CoNbO6 [#1] was studied in ML-r²SCAN+rVV10, where its valence-band hole effective mass equals 6.1 m_e.
amorphous Ge3Se97 was studied in ML-r²SCAN with HSE06's shift (remark: a learned potential made the glass; this method failed a lab check), where its estimated Eg (Tauc) equals 1.50 eV.
amorphous As51Sr32La17 oxide was studied in ML-r2SCAN meta-GGA (remark: a learned potential made the glass), where its energy of formation equals -2.66 eV atom⁻¹.
Within ML-HSE06 hybrid DFT, Al_Si in CdSiAsP [#24] (remark: further charges may be stable) is found to have a transition level ε(0/-) measured from the VBM of 0.03 eV.
a Pd (111) coating on Ti-terminated 211 MAX-type Ti2SnC (0001) was studied in ML-r²SCAN+rVV10 (remark: this method failed a lab check), where its work of separation W_sep equals 5.64 J/m^2.
Within ML-r²SCAN+rVV10, a neutral Se vacancy in Sn2TaSe6 [C2/m] (Se-rich) is found to have a ΔEf of 1.29 eV.
Y2SrS4 [Fd-3m] was studied in ML-HSE06 hybrid DFT, where its high-frequency dielectric constant equals 4.41.
The (01-12) surface of Nb2W5 [R-3m] was studied in ML-r2SCAN meta-GGA, where its surface energy equals 3.51 J/m^2.